Rough figures, taken from calculations and perturbed at random.

For O-vacancy-assisted migration of O-site F in rhombohedral TaLiO3 (singly positive), approximate DFT-r2SCAN gives the max. E_TS over solute jumps as about 1.87 eV.
Based on approximate DFT-r2SCAN, the max. E_TS over solute jumps for Al-vacancy-assisted migration of Al-site Sn in fcc Al is estimated at about 0.73 eV.
If you need the max. E_TS over solute jumps for Ag migration by the vacancy mechanism in TaN (P-6m2, WC-type, on Ta's site, paired with a vacancy of Ta), approximate DFT-r2SCAN gives 1.8 eV.
The approximate DFT-r2SCAN number for the max. E_TS over solute jumps of Ti-vacancy-assisted migration of Ti-site Ta in C54 TiSi2 is 5.2 eV.
The max. E_TS over solute jumps that approximate DFT-r2SCAN assigns to Ni-vacancy-assisted migration of Ni-site In in fcc Ni is 0.37 eV.
The predicted max. E_TS over solute jumps for Se migration by the vacancy mechanism in SiC (P63mc, 4H, on Si's site, paired with a vacancy of Si, charge -2), using approximate DFT-HSE06, is 5.54 eV.
Checked the approximate DFT-r2SCAN max. E_TS over solute jumps for Cl migration by the vacancy mechanism in CdTe (F-43m, zinc-blende, on Te's site, paired with a vacancy of Te, charge +3) (remark: The guest and the vacancy have formal charges of one sign, so they may repel, and be kept together only by the definition; The lowest form's or the saddle's largest moves, in the smaller cell and then in HSE06, add up to over 0.8 Å, so HSE06's value is less sure) and got about 0.62 eV.
According to approximate DFT-r2SCAN, the max. E_TS over solute jumps for N migration by the vacancy mechanism in La2O3 (P-3m1, hexagonal, on O's site, paired with a vacancy of O, charge +1) equals 0.2 eV.
Question: For Ti-vacancy-assisted migration of Ti-site Ru in rock-salt TiC (remark: The search reached its limit of time before it had tried every likely hop, so a lower path is likelier than usual; The C atoms round a vacancy of Ti can bond to each other in many ways, of which a search meets only some), what is the max. E_TS over solute jumps in approximate DFT-r2SCAN? Answer: 5.1 eV.
Evaluating the max. E_TS over solute jumps for O-vacancy-assisted migration of O-site F in monoclinic HfO2 (triply positive) (remark: The guest and the vacancy have formal charges of one sign, so they may repel, and be kept together only by the definition) with approximate DFT-r2SCAN gives 0.65 eV.
Going by approximate DFT-HSE06, the max. E_TS over solute jumps for Be-vacancy-assisted migration of Be-site Ti in wurtzite BeO (net charge 0) should be about 0.44 eV.
